Machine-learning estimates, not calculations

formula	functional	remark	ideal work of separation [J/m^2]
LuRh<sub>2</sub>(111)/Ti<sub>2</sub>InN(0001)	ML-r2SCAN+rVV10	-	5.4
Yb(111)/Sc<sub>3</sub>InN(111)	ML-r2SCAN+rVV10	-	2.2
Cu(110)/NbGe<sub>2</sub>(10-10)	ML-r2SCAN+rVV10	-	2.8
Ag(001) on HfSi(210) (FeB structure)	ML-r2SCAN+rVV10	this method has passed no lab check, and failed one on pairs that react	2.2
CuPd(110) on BeO(10−10) (wurtzite structure)	ML-r2SCAN+rVV10	this method failed a lab check: a work of adhesion's change between two substrates	0.9
thorium monophosphide (100) (Fm-3m) deposited on copper zinc germanium sulfide (001) (I-42m)	ML-r2SCAN+rVV10	this method failed a lab check: work of separation	1.1
Au(111)/CoB(001)	ML-r2SCAN+rVV10	-	3.1
R-3m Ti8C5(01-12) on P4/mmm FeNi(101)	ML-r2SCAN+rVV10	-	3.5
Ir(111)/Al-terminated Ta<sub>2</sub>AlC(0001) (211 MAX type)	ML-r2SCAN+rVV10	this method has passed no lab check, and failed one on pairs that react	5
CaH<sub>2</sub>(001)/CaMg<sub>2</sub>N<sub>2</sub>(0001)	ML-r2SCAN+rVV10	-	1.3
Ti<sub>3</sub>AlC(100)/RuS<sub>2</sub>(100)	ML-r2SCAN+rVV10	this method failed a lab check: work of separation	3.3
4H SiC(0001)B/LiO(0001)	ML-r2SCAN+rVV10	-	4
Fm-3m Au(111) on R-3m KPrS2(0001)	ML-r2SCAN+rVV10	this method failed a lab check: work of separation	0.4
Fm-3m NaCl(100) on I-42d CuInSe2(101)	ML-r2SCAN+rVV10	-	0.2
Pnma MoGe2(001) on P21/c SrBiO3(10-1)	ML-r2SCAN+rVV10	this method failed a lab check: work of separation	2.9
ScSi(111)/Hf<sub>3</sub>Te<sub>2</sub>(001)	ML-r2SCAN+rVV10	-	0.6